Estimated by a model fitted to DFT

Na3As(10-10) [P63/mmc] on SrZnO2(101) [Pnma] | estimated r²SCAN+rVV10 | work of separation (WoS) 1.04 J/m2
VN(100) [Fm-3m] on FeNi(001) [P4/mmm] | estimated r²SCAN+rVV10 | work of separation (WoS) 3.69 J/m2
Mo(100) [Im-3m] on GaAs(110) [F-43m] | estimated r²SCAN+rVV10 (remark: this method failed a lab check: work of separation) | work of separation (WoS) 2.86 J/m2
Nb3Te4(10-10) [P63/m] on SiC(110) [F-43m] | estimated r²SCAN+rVV10 (remark: this method failed a lab check: work of separation) | work of separation (WoS) 1.41 J/m2
Si-terminated Mo3Si(110) covered by Ce(111) | estimated r²SCAN+rVV10 (remark: this method has passed no lab check, and failed one on pairs that react) | interfacial cleavage energy 3.26 J/m2
CuZn(110) on TiAl-ended Ti3AlC(001) (antiperovskite structure) | estimated r²SCAN+rVV10 (remark: this method has passed no lab check, and failed one on pairs that react) | interfacial cleavage energy 2.72 J/m2
Ga(001) [Cmce] on PrHg(110) [Pm-3m] | estimated r²SCAN+rVV10 | work of separation (WoS) 1.92 J/m2
Fm-3m Au(111) on Pnnm FeAs2(010) | estimated r²SCAN+rVV10 (remark: this method failed a lab check: work of separation) | work of separation (WoS) 1.75 J/m2
Fe3O4(110) [Fd-3m] on LaLuO3(100) [Pnma] | estimated r²SCAN+rVV10 (remark: this method failed a lab check: work of separation) | work of separation (WoS) 2.45 J/m2
HfMo2(100) [Fd-3m] on NaMgF3(010) [Pnma] | estimated r²SCAN+rVV10 (remark: this method failed a lab check: work of separation) | work of separation (WoS) 1.3 J/m2
Ni2Si(001) [Pnma] on SrSb2O6(10-11) [P-31m] | estimated r²SCAN+rVV10 (remark: this method failed a lab check: work of separation) | work of separation (WoS) 2.32 J/m2
PbTe(110) [Fm-3m] on KAuO2(011) [Pmmm] | estimated r²SCAN+rVV10 | work of separation (WoS) 0.57 J/m2
C(0001) [P63/mmc] on TaB(010) [Cmcm] | estimated r²SCAN+rVV10 | work of separation (WoS) 1.66 J/m2
BiTaO4(010) [Pnna] on RbErS2(10-14) [R-3m] | estimated r²SCAN+rVV10 | work of separation (WoS) 0.48 J/m2
I4/mcm Ir3Si(101) on R-3 NiTiO3(10-11) | estimated r²SCAN+rVV10 (remark: this method failed a lab check: work of separation) | work of separation (WoS) 1.9 J/m2
TbHg(100) [Pm-3m] on Nb3Ge(111) [Pm-3n] | estimated r²SCAN+rVV10 | work of separation (WoS) 3.15 J/m2